- TiTaGe [Pnma]: ML-r2SCAN plasma frequency 3.15 eV
- junction between Ba0.5Sr0.5TiO3 and BaHf0.25Ti0.75O3 grown on NdGaO3(001): an ML model of a dielectric-dependent hybrid+SOC (remark: this method failed a lab check) electron barrier from the first layer into the second -0.13 eV
- R-3m TlErS2(0001) on Pmc21 AlInN2(010) [wurtzite (10-10)], fit 2: ML-r2SCAN+rVV10 (remark: this method failed a lab check) work of separation 0.46 J/m²
- a-AsSbTe (atomic ratio As:Sb:Te = 16:8:76): ML-r2SCAN+D3 (remark: a learned potential made the glass) formation energy 0.10 eV/atom